Calculated results with some random noise added

polar orthorhombic hafnium oxide (space group #29), C incorporated on the O sublattice neighboring N incorporated on the O sublattice by approximate HSE06 hybrid DFT -> binding energy of the complex (C_O′′ + N_O′ ⇌ (C_O–N_O)′′′, > 0 is attractive) -0.21 eV